SrB2O2(OH)4 (space group C2/c)
functional: ML-r2SCAN shifted to the HSE06 gap
birefringence (λ = 589 nm): 0.0229

Ba4Bi2O9 (space group P21/c)
functional: ML-r2SCAN shifted to the HSE06 gap
birefringence (λ = 589 nm): 0.048

ZnBeGe2Sb4 (space group I-4)
functional: ML-r2SCAN shifted to the HSE06 gap
birefringence (λ = 589 nm): 0.179

KH2VO4 (space group P-1)
functional: ML-r2SCAN shifted to the HSE06 gap
birefringence (λ = 589 nm): 0.109

ZnBr2 (space group Ibam)
functional: ML-r2SCAN+rVV10 shifted to the HSE06 gap
birefringence (λ = 589 nm): 0.059

GaCo2YSr2O7 (space group Ima2)
functional: ML-r2SCAN+U shifted to the HSE06 gap
birefringence (λ = 589 nm): 0.035

Gd5Lu3Se6O6 (space group I212121)
functional: ML-r2SCAN shifted to the HSE06 gap
birefringence (λ = 589 nm): 0.082

LaF3 (space group R-3c)
functional: ML-r2SCAN shifted to the HSE06 gap
birefringence (λ = 589 nm): 0.0147

Ag2NpRaK3Br14 (space group P21)
functional: ML-r2SCAN+rVV10 shifted to the HSE06 gap
birefringence (λ = 589 nm): 0.49

K2MgI2Cl2 (space group I4/mmm)
functional: ML-r2SCAN+rVV10 shifted to the HSE06 gap
birefringence (λ = 589 nm): 0.048

TaCsO3 (space group Pnma)
functional: ML-r2SCAN+rVV10 shifted to the HSE06 gap
birefringence (λ = 589 nm): 0.058

Be3N2 (space group Pmma)
functional: ML-r2SCAN shifted to the HSE06 gap
birefringence (λ = 589 nm): 0.058

Mn4GeAs4C7S28 (space group P-1)
functional: ML-r2SCAN+U shifted to the HSE06 gap
birefringence (λ = 589 nm): 0.46

NbMnLaZnO6 (space group Pc)
functional: ML-r2SCAN+U shifted to the HSE06 gap
birefringence (λ = 589 nm): 0.050

BiAlFr4H2F8 (space group Cm)
functional: ML-r2SCAN shifted to the HSE06 gap
birefringence (λ = 589 nm): 0.0230

C2H6Cd3I6N2O2 (space group Pnnm)
functional: ML-r2SCAN+rVV10 shifted to the HSE06 gap
birefringence (λ = 589 nm): 0.072